Estimated by a model fitted to DFT

crystal; method; remark; work of separation [J/m²]
NbC(001) (rock salt type)/Rh(001) interface; ML-predicted r²SCAN+rVV10; this method has passed no lab check, and failed one on pairs that react; 3.9
trigonal Sb2Te(0001)/hexagonal PdTe(10-10) stack; ML-predicted r²SCAN+rVV10; -; 0.4
cubic SrMg(100)/cubic CaF2(110) stack; ML-predicted r²SCAN+rVV10; this method failed a lab check: work of separation; 0.7
cubic ScPt(110)/cubic CoSi2(110) stack; ML-predicted r²SCAN+rVV10; -; 3
hexagonal Re(10-11)/trigonal SrMg2Bi2(0001) stack; ML-predicted r²SCAN+rVV10; this method failed a lab check: work of separation; 1.9
rutile IrO2(100)/TiO2(101) (P4_2/mnm) stack; ML-predicted r²SCAN+rVV10; this method failed a lab check: work of separation; 2.9
Fm-3m Pt(111) on Fm-3m Ir(110); ML-predicted r²SCAN+rVV10; -; 4.5
orthorhombic Cr3C2(101)/hexagonal Hf(0001) stack; ML-predicted r²SCAN+rVV10; -; 5.1
cubic GaP(100)/rosiaite-type PbSb2O6(10-12) stack; ML-predicted r²SCAN+rVV10; -; 2
orthorhombic CoB(110)/trigonal ZrS2(0001) stack; ML-predicted r²SCAN+rVV10; this method failed a lab check: work of separation; 1.1
Pmn21 WTe2(001) on P21/m TiS3(10-1); ML-predicted r²SCAN+rVV10; this method failed a lab check: work of separation; 0.3
tetragonal InGaAs2(100) [zincblende (110)]/cubic AlAs(110) stack; ML-predicted r²SCAN+rVV10; -; 1.7
tetragonal TiAl(110)/PbFCl-type NdSF(001) stack; ML-predicted r²SCAN+rVV10; this method failed a lab check: work of separation; 1.9
hexagonal Pt2B(0001)/cubic RbH(100) stack; ML-predicted r²SCAN+rVV10; this method failed a lab check: work of separation; 1.3
tetragonal ZnGa2Te4(100)/PbFCl-type LaSF(001) stack; ML-predicted r²SCAN+rVV10; -; 0.3
fcc Rh(100)/cubic SrZrO3(110) stack; ML-predicted r²SCAN+rVV10; this method failed a lab check: work of separation; 1.8